Surrogate-model predictions

We ran ML-HSE06 on a Se_O-Ge_Al pair in theta-alumina (remark: shallow levels aren't counted) and found that its (+3/+2) CTL above the VBM is 0.3 eV.

When a Ni_i-Ga_Zr pair in monoclinic zirconia is calculated with ML-estimated HSE06 (remark: shallow levels aren't counted), the (-2/-3) CTL above the VBM is 5.19 eV.

We ran estimated HSE06 on a Mo_Hf-Li_Hf pair in baddeleyite-type hafnium oxide and found that its pair binding energy for (Li_Hf–Mo_Hf)^{-3} from Li_Hf^{-3} + Mo_Hf^{0} (isolated defects minus complex) is 0.19 eV.

When diffusion of interstitial chromium in titanium dioxide (P42/mnm) (rutile, q=+2) is calculated with ML-estimated r²SCAN, the migration barrier is 1.48 eV.